Machine-learning estimates, not calculations

surrogate r2SCAN+rVV10 predicts that the hexagonal magnesium(0001)/orthorhombic RuGa2(010) interface (remark: this method failed a lab check: work of separation) has a work of separation of 2.19 J/m².
surrogate r2SCAN+rVV10 predicts that Pm-3m LaPd3(110) on P63/mmc C(0001) has a work of separation of 0.75 J/m².
surrogate r2SCAN+rVV10 predicts that the orthorhombic hafnium disilicide (001)/NaTl-type LiGa(111) interface has a work of separation of 1.32 J/m².
surrogate r2SCAN+rVV10 gives the orthorhombic chromium monoboride (021)/CrB-type tantalum monoboride (010) interface a work of separation of 6.18 J/m².
surrogate r2SCAN+rVV10 predicts that Fm-3m HoS(100) on Fm-3m Au(100) has a work of separation of 2.01 J/m².
surrogate r2SCAN+rVV10 predicts that the cubic scandium monoselenide (100)/cubic Cu3Au(110) interface has a work of separation of 1.59 J/m².
surrogate r2SCAN+rVV10 predicts that the tetragonal strontium molybdate (101)/β-Mg2V2O7(001) interface has a work of separation of 0.67 J/m².
surrogate r2SCAN+rVV10 gives the cubic yttrium hexaboride (110)/L12 ThRh3(110) interface a work of separation of 5.37 J/m².
surrogate r2SCAN+rVV10 gives the α-Ga(111)/hexagonal zirconium(10-10) interface a work of separation of 3.26 J/m².
surrogate r2SCAN+rVV10 gives F-43m ZnTe(111)A on C2/m Ga4GeO8(20-1) a work of separation of 0.92 J/m².
surrogate r2SCAN+rVV10 predicts that the cubic trimolybdenum silicide (110)/tetragonal strontium orthotitanate (110) interface (remark: this method failed a lab check: work of separation) has a work of separation of 1.93 J/m².
surrogate r2SCAN+rVV10 predicts that the cubic ZrRu(110)/trigonal platinum diselenide (0001) interface has a work of separation of 2.22 J/m².
surrogate r2SCAN+rVV10 predicts that Ir(111) on Sc-ended ScB2(11−21) (aluminium diboride structure) (remark: this method has passed no lab check, and failed one on pairs that react) has a work of separation of 3.45 J/m².
surrogate r2SCAN+rVV10 gives the rhombohedral Ti5Al2C3(0001)/NaCl-type holmium monosulfide (100) interface a work of separation of 2.28 J/m².
surrogate r2SCAN+rVV10 gives the cubic lithium chloride (100)/tetragonal HgCdTe2(112) [zincblende (110)] interface a work of separation of 0.2 J/m².
surrogate r2SCAN+rVV10 gives the cubic SrPd2(111)/hexagonal thulium(0001) interface a work of separation of 2.52 J/m².